A fitted model's guesses for real and hypothetical materials:

With ML-r2SCAN with HSE06 band edges, we obtain for WN on Ge(111) (remark: this method failed a lab check) an n-SBH of 0.46 eV. Calculations on Ru vacancy in ErRu3O9 [P-3m1] (in the growth that favours it most) with ML-r2SCAN with HSE06 band edges (remark: further charges may be stable) yield a defect formation energy E^f for a mid-gap Fermi level of 4.79 eV. Calculations on tetragonal Mn2Co3Sn4 [P42/m] with ML-r2SCAN, quasi-harmonic to first order yield a r²SCAN orientation-averaged coefficient of linear thermal expansion at 300 K of 16.3 10⁻⁶/K. With ML-r2SCAN meta-GGA, we obtain for hexagonal Sr3Mn17Au12 [P6/mmm] an incompressibility of 84 GPa. With ML-r2SCAN meta-GGA, we obtain for Si0.5Ti0.37Al0.13O1.156N0.519 glass (remark: a learned potential made the glass) an estimated Eg including tail states of 2.01 eV. Calculations on the (110) facet of cubic Si(CO3)2 [Pa-3] with ML-r2SCAN meta-GGA yield a surface energy per unit area of 0.62 J m-2. With ML-r2SCAN+U, we obtain for the barium–praseodymium anti-site defect pair in monoclinic BaPrF5 [P21/c] (charge: 0) an E_f (close antisite pair) of 1.31 eV. Calculations on Pm-3m ScRh3 (100)/Fd-3m C (110), coincidence cell 3 with ML-r2SCAN+rVV10 (remark: this method failed a lab check) yield a work of separation of 5.19 J m-2. With ML-HSE06 hybrid DFT, we obtain for a N_i center in hexagonal AlN (aluminum nitride) [P63/mmc] (remark: further charges may be stable) a trap level Et − Ev (+/0) of 1.45 eV. With ML-HSE06 with spin-orbit coupling where it matters, averaged at 300 K, we obtain for monoclinic Fe2ScSbS5 [P21/c] an average hole effective mass (HSE06) of 5.4 mₑ. Calculations on a Li_Sr center in tetragonal SrZnPF [P4/nmm] with ML-DD-RSH-CAM (remark: further charges may be stable) yield a trap level Et − Ev (0/−) of 0.05 eV. With ML-r2SCAN meta-GGA, we obtain for NiSb on SiGe (110) an areal energy density of the interface of 0.69 J m-2. Calculations on bilayer AgNH3Br with ML-r2SCAN+rVV10 (remark: this method failed a lab check) yield a work of separation of 0.325 J m-2. With ML-r2SCAN meta-GGA, we obtain for the (0001) facet of hexagonal Si3BP5 [P63/mmc] a surface energy per unit area of 0.04 J m-2. With ML-r2SCAN+rVV10 with HSE06 band edges, we obtain for a film of Fm-3m VH2 (111) on F-43m InSb (110) (remark: this method failed a lab check) an n-SBH of -0.29 eV. With ML-r2SCAN meta-GGA, we obtain for orthorhombic ZrNb2Si [Cmcm] (remark: without LO-TO splitting) an ω_max(Γ) of 363 cm-1.